amorphous Nb2O5-TiO2-ZrO2 (molar ratio 46:42.3:11.7)
functional: ML-r2SCAN+rVV10
remark: a learned potential made the glass
Young modulus: 85 GPa

LaSe on Si(111)
functional: ML-r²SCAN
interfacial energy per unit area (γ_int): 0.74 J/m^2

Sr2Mn4InV3 (space group P-4m2)
functional: ML-r²SCAN
formation energy from the elements: 0.05 eV atom⁻¹

Zr2Si on ZnO(0001)
functional: ML-r²SCAN
interfacial energy per unit area (γ_int): -4.33 J/m^2

monoclinic Ba2ScNbO6 (space group P21/c), one niobium and one scandium atom with their lattice sites swapped, charge: 0
functional: ML-r²SCAN
swap energy ΔE_swap for two nearby atoms: 1.32 eV

amorphous Ga2Sn2O7 on InGaAs2
functional: ML-r2SCAN with hybrid band edges
remark: a learned potential made the glass; this method failed a lab check
conduction band offset (barrier for electrons): -0.08 eV

rhombohedral Ba4CaS5 (space group R-3m)
functional: ML-r2SCAN and r2SCAN+rVV10
static relative permittivity: 12.7

tetragonal Ba7SrRu8O24 (space group I4mm), O diffusion via vacancies, ion charge: -2, path: the easiest
functional: ML-r2SCAN on a learned potential's paths
Em: 1.53 eV

cubic AlP(110)/cubic BaSnO3(110) heterojunction
functional: ML-r2SCAN+rVV10 with HSE06 band edges
VBO (AlP relative to BaSnO3): 2.48 eV

BeB2O4 (space group I-42d), (103) surface
functional: ML-r²SCAN
surface formation energy: 1.47 J/m^2

rhombohedral NaDyTe2 (space group R-3m), interstitial H atom (H_i)
functional: an ML model of the study of a defect (r2SCAN+rVV10, against HSE06's band edges)
remark: further charges may be stable
ΔHf of the defect at EF = E_VBM + Eg/2 in its most favorable growth limit: 1.89 eV

rhombohedral Ti5Al2C3(0001)/orthorhombic Ca2Si(001) Schottky contact
functional: ML-r2SCAN+rVV10 with HSE06 band edges
remark: this method failed a lab check
n-type Schottky barrier height: 0.37 eV

cubic NaIrPbH6 (space group F-43m), at 300 K
functional: ML-r²SCAN
lattice thermal conductivity κl in the absence of isotopic disorder: 2.79 W/mK

La6Gd2Lu3NiO12 (space group Immm)
functional: ML-r²SCAN
compression modulus: 126 GPa

amorphous Ta0.6Ga0.4O2.1/Si3Ge heterojunction
functional: ML-r2SCAN with hybrid band edges
remark: a learned potential made the glass; this method failed a lab check
conduction band offset (barrier for electrons): 1.00 eV

tetragonal SrLaMgAsO6 (space group P42/mmc)
functional: ML-r²SCAN
formation energy from the elements: -2.81 eV atom⁻¹

interface of In0.25Ga0.75As0.25P0.75 with ZnS1−xTex (x = 0.3125), pseudomorphic on Al0.25Ga0.75P(110)
functional: ML-HSE06 + SOC
remark: this method failed a lab check
VBO (In0.25Ga0.75As0.25P0.75 relative to ZnS0.6875Te0.3125): 0.30 eV

triclinic K18Zr4O17 (space group P-1)
functional: ML-HSE06
predicted bandgap energy: 3.71 eV

cubic cadmium telluride (space group F-43m), Te-site P (P_Te)
functional: an ML model of the study of a defect (r2SCAN+rVV10, against HSE06's band edges, with one trapped carrier's self-interaction removed)
remark: further charges may be stable
ΔHf of the defect at EF = E_VBM + Eg/2 in its most favorable growth limit: 0.49 eV

triclinic CaHfV2O6 (space group P1)
functional: ML-r2SCAN+U
electron effective mass: 14.7 m_e

crystalline Cr3Hf/amorphous HfSiO4 interface, with 4.5 O/nm² at the interface
functional: ML-r²SCAN
remark: a learned potential made the glass
work of separation W_sep without relaxation: 2.17 J/m^2

triclinic Tb2Y2Be2Si3O14(0 0 1) surface (space group P1)
functional: ML-r2SCAN+rVV10
remark: 4f levels left out
VBM depth below vacuum: 6.25 eV

TaMo (space group Pm-3m), (211) surface
functional: ML-r²SCAN
work function: 3.99 eV

amorphous Si87Mg8Ti5 oxynitride with 39% N
functional: ML-r²SCAN
remark: a learned potential made the glass
ΔE_form: -2.11 eV atom⁻¹